Machine-learning estimates, not calculations

With estimated r2SCAN+rVV10, we obtain for I-42d CaGeN2(110)/C2/m Gd3BiO3(001) a work per unit area to separate the interface into two free surfaces of 1.37 J m⁻².
With estimated r2SCAN+rVV10, we obtain for P-3m1 Sc2C(0001) on R3m NiS(10-11) a work per unit area to separate the interface into two free surfaces of 3.58 J m⁻².
With estimated r2SCAN+rVV10, we obtain for Ni(001) in contact with Bi2O3(−101) (remark: this method failed a lab check: a work of adhesion's change between two substrates) a reversible work per unit area to separate the interface into two free surfaces of 1.41 J m⁻².
With estimated r2SCAN+rVV10, we obtain for I-42m Cu2CdSiTe4(001)/Pnnm In4Se3(010) a work per unit area to separate the interface into two free surfaces of 0.23 J m⁻².
With estimated r2SCAN+rVV10, we obtain for Cmcm HfGe2(010)/P6/mmm LaCu2(10-11) a work per unit area to separate the interface into two free surfaces of 2.62 J m⁻².
Calculations on Cmcm ScGe(001)/Pm-3n V3Sb(110) with estimated r2SCAN+rVV10 yield a work per unit area to separate the interface into two free surfaces of 3.59 J m⁻².
Calculations on Cmcm YGe3(001)/R-3m Pt3Te4(0001) with estimated r2SCAN+rVV10 yield a work per unit area to separate the interface into two free surfaces of 0.96 J m⁻².
Calculations on Fm-3m YH2(111)/Fd-3m NdMg2(111) with estimated r2SCAN+rVV10 yield a work per unit area to separate the interface into two free surfaces of 1.46 J m⁻².
Calculations on P4/nmm ZrSiS(001) on I-42d SiO2(110) with estimated r2SCAN+rVV10 (remark: this method failed a lab check: work of separation) yield a work per unit area to separate the interface into two free surfaces of 1.38 J m⁻².
Calculations on CoAl(110) in contact with OsB2(210) with estimated r2SCAN+rVV10 (remark: this method has passed no lab check, and failed one on pairs that react) yield a reversible work per unit area to separate the interface into two free surfaces of 3.57 J m⁻².
With estimated r2SCAN+rVV10, we obtain for Fm-3m Ca(100)/Pnma Cr3C2(001) a work per unit area to separate the interface into two free surfaces of 2.08 J m⁻².
With estimated r2SCAN+rVV10, we obtain for Pb(001) in contact with MgF2(110) (remark: this method failed a lab check: a work of adhesion's change between two substrates) a reversible work per unit area to separate the interface into two free surfaces of 0.32 J m⁻².
Calculations on CoAl(110) on Sb2O3(100) (valentinite structure) with estimated r2SCAN+rVV10 (remark: this method failed a lab check: a work of adhesion's change between two substrates) yield a reversible work per unit area to separate the interface into two free surfaces of 0.69 J m⁻².
Calculations on P6322 Ni3N(11-21)/P63/mmc C(0001) with estimated r2SCAN+rVV10 yield a work per unit area to separate the interface into two free surfaces of 0.38 J m⁻².
Calculations on Pm-3n Cr3Si(111)/6H SiC(0001)B with estimated r2SCAN+rVV10 (remark: this method failed a lab check: work of separation) yield a work per unit area to separate the interface into two free surfaces of 5.7 J m⁻².
Calculations on F-43m GaP(111)B/R-3m RbLaSe2(0001) with estimated r2SCAN+rVV10 yield a work per unit area to separate the interface into two free surfaces of 0.55 J m⁻².